Neither calculated nor measured, every value below is a machine-learned model's estimate of what the named method would find. Some random noise has been added.

Entry for the interface between Ru(0001) and fluorite-type CaF2(111) containing 1.0e15 S atoms per square centimetre (remark: this method failed a lab check: a work of adhesion's change between two substrates): ML-predicted r2SCAN+rVV10 separation energy per unit area (after relaxation, impurity kept on the side that minimizes the energy) = 0.5 J/m².
Q: What is the ML-predicted r2SCAN relaxed interfacial work of separation for Ag(111) on scheelite-type CaMoO4(112) with 13.1 atoms of B per square nanometre between them (remark: not checked against measurements)? A: about 0.64 J/m².
As for an overlayer of K(110) on YB6(111) (calcium hexaboride structure) with N impurities at 6.9e14 cm⁻² at the buried interface (remark: not checked against measurements), the work of separation after relaxation with ML-predicted r2SCAN comes out at about 1.5 J/m2.
Density functional theory with ML-predicted r2SCAN puts the relaxed separation work (lower of the values for leaving the impurity on the film or on the substrate) for the Re(0001)/β-silicon nitride-type Si3N4(0001) boundary decorated with B at an areal density of 12.0 nm^-2 (remark: not checked against measurements) at 3.3 J/m2.
Result for the TiN(001)/Mo5Si3(101) (W5Si3 structure) interface after the addition of Cl at 11.5 atoms per nm² (remark: this method has passed no lab check, and failed one on pairs that react), ML-predicted r2SCAN+rVV10 level, relaxed work of separation (impurity left on the energetically preferred surface): 1.9 J/m².
ML-predicted r2SCAN+rVV10 | the interface between Sb(0001) and Hf-ended aluminium diboride-type HfB2(0001) containing an amount of F equivalent to 1.57 ML (remark: this method has passed no lab check, and failed one on pairs that react) | relaxed separation work | 0.4 J/m²
[ML-predicted r2SCAN] The relaxed separation work (lower of the values for leaving the impurity on the film or on the substrate) for baddeleyite-type ZrO2(001) coated with Pt(111), with an amount of Zr equivalent to 1/2 ML at the boundary (remark: not checked against measurements) is 2.0 J/m².
In this work, the impurity-modified work of separation for an interface holding 1.4e15 F atoms per square centimetre between Cu(111) and YF3(010) (β-YF3 structure) (remark: not checked against measurements) at the ML-predicted r2SCAN level is about 0.1 J/m².
For the impurity-modified work of separation for the interface between In(101) and Ta2C(0001) (anti-CdI2 structure) containing S impurities at 4.0e14 cm⁻² (remark: this method has passed no lab check, and failed one on pairs that react), the ML-predicted r2SCAN+rVV10 value is about 1.6 J/m2.
